Values estimated by a neural network for materials that may not exist.

[an ML model of a learned potential] amorphous Si38Mg37Al25 oxide: volumetric mass density = 2.64 g/cm3
[an ML model of a learned potential] amorphous Ta₀.₇₆Si₀.₁₈Ti₀.₀₆OxNy (N/(N+O) = 0.1): volumetric mass density = 5.83 g/cm3
[an ML model of a learned potential] amorphous MgO-SiO₂-TiO₂ (38 mol% SiO₂ and 12 mol% TiO₂, balance MgO): volumetric mass density = 2.82 g/cm3
[an ML model of a learned potential] amorphous Al43Ta42As15 oxide: volumetric mass density = 5.05 g/cm3
[an ML model of a learned potential] amorphous Si₀.₆₄Al₀.₃₆OxNy (N/(N+O) = 0.05): volumetric mass density = 2.43 g/cm3
[an ML model of a learned potential] amorphous Ta60Sc21La16Si3 oxide: volumetric mass density = 6.09 g/cm3
[an ML model of a learned potential] amorphous Se₇₈Ge₂₂: volumetric mass density = 3.93 g/cm3
[an ML model of a learned potential] amorphous SiO₂-MgO-SrO (22 mol% MgO and 7 mol% SrO, balance SiO₂): volumetric mass density = 2.52 g/cm3
[an ML model of a learned potential] amorphous As₀.₅S₀.₅: volumetric mass density = 3.23 g/cm3
[an ML model of a learned potential] amorphous Al₂O₃-SiO₂ (38.9 mol% Al₂O₃, balance SiO₂): volumetric mass density = 2.54 g/cm3
[an ML model of a learned potential] amorphous Ta₂O₅-MgO-GeO₂ (38.8 mol% GeO₂ and 21.2 mol% Ta₂O₅, balance MgO): volumetric mass density = 5.13 g/cm3
[an ML model of a learned potential] amorphous Si₀.₇₉Sc₀.₁₁Al₀.₁OxNy (N/(N+O) = 0.07): volumetric mass density = 2.43 g/cm3
[an ML model of a learned potential] amorphous As₃₅S₃₂Ge₂₄Si₉: volumetric mass density = 3.58 g/cm3
[an ML model of a learned potential] amorphous As7Ge10Te26Se57: volumetric mass density = 4.56 g/cm3
[an ML model of a learned potential] amorphous Se₄₀Ge₂₄S₂₂Si₁₄: volumetric mass density = 3.40 g/cm3
[an ML model of a learned potential] amorphous S₃₆Se₃₂Ga₁₆Te₁₆: volumetric mass density = 4.03 g/cm3